Surrogate-model predictions for possibly hypothetical materials (not calculations).

Task: estimate the ML-DFT (r2SCAN) result for BaPtSe3 [Pnma].
Answer: energy separation between the two lowest conduction bands 0.01 eV

Q: What does ML-r2SCAN+rVV10 give for Rb2SnBrCl5 [I4mm]?
A: The energy separation between the two lowest conduction bands is 3.74 eV.

Task: estimate the ML-DFT (r2SCAN) result for Ca7Mg4HgO8F8 [Cm].
Answer: energy separation between the two lowest conduction bands 3.16 eV

Task: estimate the ML-r2SCAN+rVV10 result for Rb8OF3Cl3 [R-3m].
Answer: energy separation between the two lowest conduction bands 1.62 eV

Q: What does ML-r2SCAN+rVV10 give for K15Rb3Na3As7 [P-6m2]?
A: The energy separation between the two lowest conduction bands is 1.16 eV.

Task: estimate the ML-r2SCAN+rVV10 result for Cs6Na5Sc2I12Br5 [P3m1].
Answer: energy separation between the two lowest conduction bands 0.02 eV

Task: estimate the ML-r2SCAN+rVV10 result for K2Rb4H6Cl6O3 [P-1].
Answer: energy separation between the two lowest conduction bands 1.12 eV

Q: What does ML-DFT (r2SCAN) give for Mg9SnAs4Se4S16 [Pbcm]?
A: The energy separation between the two lowest conduction bands is 0.01 eV.

Task: estimate the ML-r2SCAN+rVV10 result for C2H10Cl2P2Pt [P4/mnc].
Answer: energy separation between the two lowest conduction bands 0.12 eV

Task: estimate the ML-DFT (r2SCAN) result for La2Th2GeSeO8 [Pbcm].
Answer: energy separation between the two lowest conduction bands 0.04 eV

Task: estimate the ML-r2SCAN+rVV10 result for TiSb2O6F2 [P-3].
Answer: energy separation between the two lowest conduction bands 0.33 eV

Task: estimate the ML-DFT (r2SCAN) result for Rb2NO3F [P1].
Answer: energy separation between the two lowest conduction bands 0.47 eV